Formula; Symmetry; System; Method; Valence band maximum below the vacuum level [eV]
RhVS3; P21/c; (001) surface, from the bulk band edges; ML-HSE06; 5.99
Cd4TiSi4; I-42m; (103) surface, from the bulk band edges; ML-HSE06; 4.68
(0001)-oriented Zr2(CN2)N2 surface; P-3m1; from the bulk band edges; ML-HSE06; 6.89
Zn2SnS4; Imma; (013) surface, from the bulk band edges; ML-HSE06; 6.55
Sr3CaO4; Cmmm; (131) surface, from the bulk band edges; ML-HSE06; 4.60
CaGaUO6; P312; (11-22) surface, from the bulk band edges; ML-r²SCAN; 7.19
(010)-oriented Ti12Sn3S2I2O41 surface; Pnnm; from the bulk band edges; ML-HSE06; 8.34
(014)-oriented Mn3Fe4V6O24 surface; P-1; from the bulk band edges; ML-r²SCAN+rVV10; 6.47